Learned estimates of DFT results for real and hypothetical materials:

Within ML-r2SCAN+rVV10 with HSE06 band edges, the ZrO2(111) (Fm-3m)/LiOH(001) (P4/nmm) heterojunction is found to have a valence band offset of ZrO2 with respect to LiOH of -0.47 eV.